None of the values below was calculated or measured; each is a machine-learned estimate of what the named method would yield. Some random noise has been added.

The predicted pairing energy for neutral defects (isolated defects minus complex) for a vacancy–Na defect pair (V$_{\mathrm{As}}$–Na$_{\mathrm{i}}$) in cubic gallium arsenide, using ML-predicted HSE06, is about 1.4 eV.
As for a defect pair of a vanadium-on-Si substitution and a Sb-on-O substitution in sinoite (N2OSi2), the binding energy (positive if they attract) (between neutral defects) with ML-predicted HSE06 comes out at 3.8 eV.
Applied to a complex of an O vacancy and a vanadium-on-In substitution in cubic indium sesquioxide, ML-predicted HSE06 gives the E$_{bind}$ (neutral pair from neutral constituents, positive means attraction) as 0.0 eV.
The ML-predicted HSE06 prediction for the pair binding energy (neutral pair from neutral constituents, positive means attraction) of a vacancy of Ga next to interstitial W in zinc-blende GaP (F-43m) is 5.0 eV.
According to ML-predicted HSE06, the pair binding energy for neutral pair from neutral constituents (energy released on pairing) for an As_N-Nb_i pair in GaN (gallium nitride) equals 1.08 eV.
Modelling an interstitial Nb atom adjacent to a Ni dopant on an Al site in corundum (aluminium oxide) with ML-predicted HSE06, one finds that the association energy for neutral pair from neutral constituents (isolated defects minus complex) is 4.9 eV.
For a defect pair of oxygen-site phosphorus and an interstitial nitrogen atom in θ-Al2O3, ML-predicted HSE06 gives the E_bind (positive means attraction) for neutral defects as 3.0 eV.
The ML-predicted HSE06 binding energy for neutral defects (energy cost of separating the pair) for F_O-Sc_Zn in IGZO (P2/m, No. 10, alloy in an ordered configuration) is 0.43 eV.
System: a vacancy of O next to As on Cu's site in Cu2O (Pn-3m); functional: ML-predicted HSE06; pairing energy (neutral pair from neutral constituents, positive means attraction): 1.87 eV.
Based on ML-predicted HSE06, the pair binding energy (energy released on pairing) for neutral defects for Au on Al's site next to interstitial Nb in wurtzite AlN (P63mc) is estimated at 6.8 eV.
Going by ML-predicted HSE06, the binding energy for neutral pair from neutral constituents (energy cost of separating the pair) for a substitutional nitrogen impurity at the tellurium site complexed with a substitutional lithium impurity at the zinc site in ZnTe (zinc telluride) should be 0.6 eV.
Next is the (Cu_Sc–F_O) defect complex in cubic Sc2O3, where ML-predicted HSE06 puts the E_bind for neutral defects (positive means attraction) at 4.70 eV.
Q: What is the ML-predicted HSE06 pair binding energy (energy released on pairing) for neutral pair from neutral constituents for Ni on B's site next to interstitial Ru in cubic BAs (F-43m)? A: 1.9 eV.
Our ML-predicted HSE06 estimate of the binding energy Eb (> 0 is attractive) for neutral pair from neutral constituents for a zirconium–yttrium defect pair (Zrᵢ–Y_Ti) in tetragonal SrTiO₃ is 3.7 eV.
According to ML-predicted HSE06, the binding energy E_b for neutral pair from neutral constituents (positive if bound) for the Li–Al complex (Li_Zn–Alᵢ) in zinc-blende ZnSe equals about 3.2 eV.
Entry for the (Ta_i + Ni_Zn) complex in zinc-blende ZnSe (F-43m, #216): ML-predicted HSE06 binding energy of the complex for neutral pair from neutral constituents (positive if bound) = 2.63 eV.
